Properties predicted by machine learning for known or invented materials (not calculations)

Tl2MoO6 (space group P-1) / ML-r²SCAN / optical dielectric constant: 6.23
C18H15ClN4O2 (space group P-1) / ML-r²SCAN / ε_elec from r2SCAN: 3.07
tetragonal SrMn2F6 (space group P42/mnm) / ML-HSE / optical dielectric constant: 2.11
Ca2La2Ag2Bi2Se9 (space group C2) / ML-HSE / optical dielectric constant: 8.9
Ga27AsP26 (space group F-43m) / ML-r²SCAN / ε_elec from r2SCAN: 9.3
tetragonal Ag2MgHfTe4 (space group I-4) / ML-r²SCAN / optical dielectric constant: 7.15
monoclinic Sr3MgW2O9 (space group C2) / ML-r2SCAN+U and HSE06 / optical dielectric constant: 4.98
orthorhombic BaCa3Si4O12 (space group Cmcm) / ML-HSE06, on the structure from r2SCAN / ε_∞ (HSE06): 2.68
orthorhombic Rb3ZrCl5 (space group Cmcm) / ML-HSE / optical dielectric constant: 3.20
orthorhombic La2ZnO4 (space group Cccm) / ML-HSE / optical dielectric constant: 4.12
tetragonal AgBiW4O14 (space group I4) / ML-HSE / optical dielectric constant: 4.19
cubic Ca6HfS8 (space group Fm-3m) / ML-HSE / optical dielectric constant: 4.53
orthorhombic BaBiO2Br (space group Cmcm) / ML-r²SCAN / optical dielectric constant: 4.00
monoclinic CaY2PtO6 (space group P21/c) / ML-PBEsol+U / optical dielectric constant: 5.19
monoclinic SrCuGaSe3 (space group P21) / ML-HSE / optical dielectric constant: 6.20
triclinic GdMoO4 (space group P-1) / ML-HSE06, on the structure from r2SCAN+rVV10 / ε_∞ (HSE06): 4.93